Machine-learning estimates for real and hypothetical materials:

When β-Al1.25In0.25Ga0.5O3/β-(AlxGa1−x)2O3 (x = 0.375), strained to β-AlIn0.25Ga0.75O3 (001) is calculated with an ML model of a dielectric-dependent hybrid with spin–orbit coupling (remark: this method failed a lab check), the electron barrier from the first layer into the second is -0.01 eV.
When β-(AlxGa1−x)2O3 (x = 0.25)/β-Al0.75In0.5Ga0.75O3, strained to β-In0.5Ga1.5O3 (010) is calculated with an ML model of a dielectric-dependent hybrid with spin–orbit coupling (remark: this method failed a lab check), the electron barrier from the first layer into the second is -0.29 eV.
When KNbO3/Ba0.5Ca0.5TiO3 on NaSbO3(001) is calculated with an ML model of a dielectric-dependent hybrid with spin–orbit coupling (remark: this method failed a lab check), the electron barrier from the first layer into the second is 0.70 eV.
When KTa0.5Sb0.5O3/SrSn0.25Ti0.75O3 on SrTiO3(001) is calculated with an ML model of a dielectric-dependent hybrid with spin–orbit coupling (remark: this method failed a lab check), the electron barrier from the first layer into the second is -1.02 eV.
We ran an ML model of a dielectric-dependent hybrid with spin–orbit coupling on CaHfO3/SrSnO3, strained to BaSnO3 (001) (remark: this method failed a lab check) and found that its electron barrier from the first layer into the second is -2.73 eV.
When KTaO3/BiGaxIn1−xO3 (x = 0.75), strained to KNbO3 (001) is calculated with an ML model of a dielectric-dependent hybrid with spin–orbit coupling (remark: this method failed a lab check), the electron barrier from the first layer into the second is 0.45 eV.
We ran an ML model of a dielectric-dependent hybrid with spin–orbit coupling on LaScxY1−xO3 (x = 0.75)/SrxPb1−xSnO3 (x = 0.5), strained to BaSnO3 (001) (remark: this method failed a lab check) and found that its electron barrier from the first layer into the second is -2.76 eV.
We ran an ML model of a dielectric-dependent hybrid with spin–orbit coupling on β-Al0.75In0.5Ga0.75O3/β-(InxGa1−x)2O3 (x = 0.125), strained to β-Al0.5In0.25Ga1.25O3 (−201) (remark: this method failed a lab check) and found that its electron barrier from the first layer into the second is -0.27 eV.
We ran an ML model of a dielectric-dependent hybrid with spin–orbit coupling on Sr0.5Pb0.5Zr0.25Hf0.75O3/SrHfO3 on SrHfO3(001) (remark: this method failed a lab check) and found that its electron barrier from the first layer into the second is 0.97 eV.
When CaSnO3/NaNbO3, strained to SrTiO3 (001) is calculated with an ML model of a dielectric-dependent hybrid with spin–orbit coupling (remark: this method failed a lab check), the electron barrier from the first layer into the second is -1.12 eV.
We ran an ML model of a dielectric-dependent hybrid with spin–orbit coupling on La0.5Bi0.5Sc0.25Lu0.75O3/BaZrO3, strained to KTa0.5Nb0.5O3 (001) (remark: this method failed a lab check) and found that its electron barrier from the first layer into the second is 0.00 eV.
We ran an ML model of a dielectric-dependent hybrid with spin–orbit coupling on KTaO3/KxAg1−xNbO3 (x = 0.5), strained to Ba0.5Ca0.5HfO3 (001) (remark: this method failed a lab check) and found that its electron barrier from the first layer into the second is -0.60 eV.